Rough figures, taken from calculations and perturbed at random

w-AlN, Ti on the Al sublattice directly beside O occupying one N site by approximate HSE06 -> thermodynamic charge transition level (0/-1) from the valence band 5.21 eV
Hf0.5Zr0.5O2 in hafnia's polar orthorhombic form, with Hf and Zr in alternate (001) planes, Al at a site normally held by Hf with a single Si atom replacing Hf as its nearest neighbour by approximate HSE06 (remark: the host may rearrange around Al_Hf–Si_Hf(+1); the host may rearrange around Al_Hf–Si_Hf(+2)) -> (+2/+1) level measured from the valence band maximum 0.66 eV
4H-SiC (space group P63mc), first-neighbour pair formed by a single Be atom replacing Si and Be substituting for Si by approximate HSE06 (remark: Be_Si–Be_Si can rearrange into a lower defect) -> -2/-3 level relative to the VBM 1.63 eV
diamond, germanium on the carbon site beside substitutional beryllium on the carbon sublattice by approximate HSE06 -> ε(-1/-2) above the valence band maximum 4.25 eV
alpha-Al2O3, substitutional calcium on the aluminum sublattice next to silicon replacing an aluminum atom by approximate HSE06 -> +2/+1 charge-state transition energy above the VBM 0.46 eV
hexagonal La2O3 (space group P-3m1), single Sr atom replacing La next to the Sr_La substitutional defect by approximate HSE06 (remark: the host may rearrange around Sr_La–Sr_La(0)) -> transition level above valence band (0/-2) 1.31 eV
m-HfO2, nearest-neighbor pair of an extra, interstitial Cu atom and La at a Hf site by approximate HSE06 -> (+2/+1) level measured from the valence band maximum 1.13 eV